| crystal | symmetry | functional | total (electronic + ionic) dielectric constant |
|---|---|---|---|
| monoclinic As<sub>2</sub>Cu<sub>3</sub>In<sub>9</sub>S<sub>10</sub> | Cm | ML-r2SCANh | 11.7 |
| ZnAlPS | R3m | ML-r2SCAN and r2SCAN+rVV10 | 9.2 |
| K2SrV4O12 | P4/nbm | ML-r2SCAN0 | 6.8 |
| triclinic Mg<sub>4</sub>N<sub>4</sub>Ti | P-1 | ML-r2SCAN and r2SCAN+rVV10 | 12.2 |
| Pb2OClF | Cmme | ML-r2SCAN meta-GGA | 24.2 |
| rhombohedral AsCePSr | R3m | ML-r2SCAN and r2SCAN+rVV10 | 26.2 |
| triclinic Ag<sub>8</sub>Cr<sub>7</sub>F<sub>45</sub>Mg<sub>7</sub>Ni | P1 | ML-r2SCAN+U and HSE06 | 6.30 |
| cubic rubidium hexachlorostannate (Rb<sub>2</sub>SnCl<sub>6</sub>) | Fm-3m | ML-r2SCAN and r2SCAN+rVV10 | 5.66 |
| Gd3YO6 | Ia-3 | ML-r2SCAN, with HSE06's ε∞ | 13.7 |
| trigonal Ge<sub>3</sub>Se<sub>2</sub>Te | P3m1 | ML-r2SCAN meta-GGA | 95 |
| hexagonal Cl<sub>3</sub>La<sub>3</sub>O<sub>6</sub>U | P6<sub>3</sub>/m | ML-HSE06 hybrid DFT | 20.0 |
| FeSbO4 | Cmmm | ML-r2SCAN+U, with HSE06's ε∞ | 14.7 |
| Ag4Sb6Te5Se10 | P1 | ML-HSE06+D3 | 32.1 |
| tetragonal Cd<sub>2</sub>S<sub>4</sub>Sn | I4mm | ML-r2SCANh | 8.9 |
| monoclinic BeH<sub>6</sub>O<sub>6</sub>Sr<sub>2</sub> | P2<sub>1</sub>/c | ML-r2SCAN meta-GGA | 11.0 |
| Mg6MnSe8 | Fm-3m | ML-r2SCAN and r2SCAN+rVV10 | 15.6 |